Learned estimates of DFT results for known or invented materials.

orthorhombic F₂Ge₃O₄Si (Pnma, no. 62)
functional: ML-r2SCAN+U
mean electron effective mass: 1.07 electron masses

Hg2GaCl5 (P2/c)
functional: ML-r2SCAN+rVV10
mean electron effective mass: 0.78 electron masses

monoclinic Ca₂HMnO₁₃Rh₂Si₃ (P2₁/m, no. 11)
functional: ML-r2SCAN+U
mean electron effective mass: 5.2 electron masses

rhombohedral AgCs₆In₃K₂Sb₁₄ (R-3m, no. 166)
functional: ML-r2SCAN+rVV10
mean electron effective mass: 0.44 electron masses

monoclinic Cr₄S₅Se (C2/m, no. 12)
functional: ML-r²SCAN
mean electron effective mass: 1.14 electron masses

monoclinic C₉H₆BrClS (P2₁/c, no. 14)
functional: ML-r2SCAN+rVV10
mean electron effective mass: 4.6 electron masses

monoclinic C₅H₆SO₇Hf₃ (P2₁, no. 4)
functional: ML-r2SCAN+rVV10
mean electron effective mass: 5.3 electron masses

TiP2O7 (P21/c)
functional: ML-r²SCAN
mean electron effective mass: 4.0 electron masses

Zn3CdIn8Se16 (Fd-3m)
functional: ML-r2SCAN, without spin-orbit coupling, over all directions
mean electron effective mass: 0.107 electron masses

monoclinic C₁₁H₁₆N₂O₄S (P2₁, no. 4)
functional: ML-r2SCAN+rVV10
mean electron effective mass: 7.6 electron masses

orthorhombic As₂Cs₂MoO₈ (Pnma, no. 62)
functional: ML-r2SCAN+U
mean electron effective mass: 8.5 electron masses

cubic NiO₆Sc₃ (Pa-3, no. 205)
functional: ML-r2SCAN+U
mean electron effective mass: 10.0 electron masses

monoclinic BaGa₁₁O₂₀PbSb (Cm, no. 8)
functional: ML-r²SCAN
mean electron effective mass: 1.38 electron masses

monoclinic BHTe (C2/m, no. 12)
functional: ML-r2SCAN+rVV10
mean electron effective mass: 0.39 electron masses

monoclinic Cs₂H₄HoO₁₆P₄Y (P2₁/c, no. 14)
functional: ML-r²SCAN
mean electron effective mass: 0.51 electron masses

monoclinic C₁₄H₈CuN₈ (Cc, no. 9)
functional: ML-r2SCAN+rVV10
mean electron effective mass: 22.7 electron masses

tetragonal CdP₂Sr₂ (P4₂/nmc, no. 137)
functional: ML-r2SCAN+rVV10
mean electron effective mass: 0.262 electron masses

cubic O₁₆Ti₅Tl₁₂ (I-43m, no. 217)
functional: ML-r²SCAN
mean electron effective mass: 0.76 electron masses

monoclinic Cr₃Fe₃Ga₃Mo₂O₂₄ (C2/c, no. 15)
functional: ML-r2SCAN+U
mean electron effective mass: 12.4 electron masses

tetragonal F₆K₃Yb (I4/m, no. 87)
functional: ML-r²SCAN
mean electron effective mass: 48 electron masses

cubic Rb₂S₃Sn₂ (I2₁3, no. 199)
functional: ML-r2SCAN+rVV10
mean electron effective mass: 0.72 electron masses

cubic CaSn₃Te₄ (I4₁32, no. 214)
functional: ML-r²SCAN
mean electron effective mass: 0.235 electron masses

triclinic MgO₂₁Si₄Sr₃Te₃ (P1, no. 1)
functional: ML-r²SCAN
mean electron effective mass: 0.69 electron masses

Sr4HfPd2CO12 (I4)
functional: ML-r²SCAN
mean electron effective mass: 0.91 electron masses

monoclinic Al₃ScTe₆ (C2/c, no. 15)
functional: ML-r2SCAN+rVV10
mean electron effective mass: 0.82 electron masses

orthorhombic Ba₂BeMoN₄ (Pmn2₁, no. 31)
functional: ML-r²SCAN
mean electron effective mass: 1.25 electron masses

monoclinic Mo₂O₁₁RaTcTi (Pm, no. 6)
functional: ML-r2SCAN+rVV10, without spin-orbit coupling, over all directions
mean electron effective mass: 3.4 electron masses

trigonal Cu₂KPSe₄ (P3₁21, no. 152)
functional: ML-r2SCAN+rVV10
mean electron effective mass: 0.44 electron masses

C12H16BN6RbS3 (P-1)
functional: ML-r2SCAN+rVV10
mean electron effective mass: 5.6 electron masses

monoclinic Li₂O₈Ta₂V (C2/c, no. 15)
functional: ML-r2SCAN+U
mean electron effective mass: 5.7 electron masses

triclinic C₁₃H₁₁ClBr₂O₂ (P-1, no. 2)
functional: ML-r2SCAN+rVV10
mean electron effective mass: 6.4 electron masses

Sr4ScWReO12 (P21/m)
functional: ML-r²SCAN
mean electron effective mass: 1.28 electron masses